Machine-learning estimates, not calculations

bulk hexagonal BN, B_N substitution paired with an extra, interstitial Co atom by surrogate HSE06 → neutral complex dissociation energy 4.28 eV
germanium, Ti_Ge-N_i complex by surrogate HSE06 → binding energy (positive if they attract) (Ti_Ge(0) + N_i(+1) → Ti_Ge–N_i(+1)) 0.69 eV
zinc-blende SiGe (F-43m), interstitial F next to interstitial vanadium (V, which isn't a vacancy), an ordered alloy by ML-predicted DFT-HSE06 → binding energy Eb ((F_i-vanadium_i)^{0} from F_i^{1-} + vanadium_i^{1+}, positive means attraction) 0.81 eV
sinoite (Si2N2O), Ge on Si's site next to P on Si's site by estimated HSE06 → binding energy (positive if they attract) (Ge_Si(0) + P_Si(+1) → Ge_Si–P_Si(+1)) 0.12 eV
alpha-quartz SiO2 (P3221), Na on Si's site next to interstitial H by ML-estimated HSE06 → fixed-charge binding energy (q = +1) 2.29 eV
HfZrO4 (Pc), La-on-Hf substitution directly beside one Ge atom in place of a host Hf atom, an ordered alloy by ML-HSE06 → binding energy (Fermi level at the conduction band's bottom) -0.07 eV
Cu2O (Pn-3m), Na at a site normally held by Cu as a nearest neighbour of the Sr-on-Cu substitution by surrogate HSE06 → energy gain upon Na_Cu(0) + Sr_Cu(-1) → Na_Cu–Sr_Cu(-1) 0.12 eV
rutile GeO2, C_O-Na_Ge pair by ML-HSE06 → energy released by the reaction C_O(+4) + Na_Ge(-2) → C_O–Na_Ge(+2) 5.82 eV
rutile TiO2, Cr interstitial paired with one Ni atom in an interstitial position at nearest-neighbour distance by surrogate HSE06 → energy lowering upon pairing, Cr_i(+1) + Ni_i(0) → Cr_i–Ni_i(+1) 0.3 eV
zinc-blende AlAs (F-43m), interstitial F adjacent to an extra O atom between lattice sites by estimated HSE06 → binding energy when E_F lies at mid-gap 0.38 eV
wurtzite AlN (P63mc), Ag on Al's site next to interstitial Mn by estimated HSE06 → charge-neutral pair binding energy 4.89 eV
β-Ga2O3, Fe on Ga's site next to La on Ga's site by ML-estimated HSE06 → neutral binding energy 0.1 eV
bulk 2H-WS2, N_S-Sn_W pair by surrogate HSE06 → binding energy (positive if they attract) (Fermi level at the valence band's top) 0.13 eV
3C-SiC (F-43m), one Ga atom in place of a host C atom as a nearest neighbour of P at a site normally held by Si by ML-predicted HSE06 → binding energy associated with Ga_C(+1) + P_Si(+1) → Ga_C–P_Si(+2) 0.32 eV
alpha-Al2O3, single Y atom replacing Al and one Nb atom in place of a host Al atom on neighbouring sites by ML-HSE06 → binding energy (Fermi level at the conduction band's bottom) 0.77 eV
hafnon, HfSiO4, nearest-neighbor pair of Ba replacing a Si atom and Al replacing a Hf atom by surrogate HSE06 → E_B (neutral) 2.4 eV
B4 ZnO, first-neighbour pair formed by an interstitial Cu atom and a vacancy left by a missing O atom by ML-estimated HSE06 → energy released by the reaction v_O(+2) + Cu_i(+2) → v_O–Cu_i(+4) -1.53 eV
CuAu-I ordered InGaAs2 (P-4m2), complex of As in place of one Ga atom and a Ca atom occupying a Ga site, an ordered alloy by ML-estimated HSE06 → E_B (neutral) 0.98 eV
hexagonal La2O3, Li on the La sublattice and substitutional Al on the La site on neighbouring sites by surrogate HSE06 → binding energy of the complex formed via Al_La(+1) + Li_La(0) → Al_La–Li_La(+1) 0.59 eV
cubic Y2O3, single Hf atom replacing Y paired with one Be atom in place of a host Y atom at nearest-neighbour distance by surrogate HSE06 → binding energy (positive if they attract) (Be_Y(-1) + Hf_Y(+1) → Be_Y–Hf_Y(0)) 0.5 eV
monoclinic HfO2, molybdenum substituting for hafnium paired with zirconium at a hafnium site by ML-HSE06 → equilibrium binding energy at the conduction band's bottom -0.06 eV
monoclinic ZrO2, Cu on Zr's site next to Zn on Zr's site by estimated HSE06 → charge-conserving binding energy for Cu_Zr(-2) + Zn_Zr(-2) → Cu_Zr–Zn_Zr(-4) -0.19 eV
diamond cubic Si (Fd-3m), interstitial Na next to interstitial vanadium (V, which isn't a vacancy) by estimated hybrid DFT (HSE06) → E$_{bind}$ (Fermi energy at the conduction band edge, isolated defects minus complex) 0.57 eV
zinc-blende GaP, first-neighbour pair formed by a vacancy left by a missing Ga atom and S on the P sublattice by ML-predicted HSE06 → binding energy associated with S_P(+1) + v_Ga(-2) → S_P–v_Ga(-1) 1.46 eV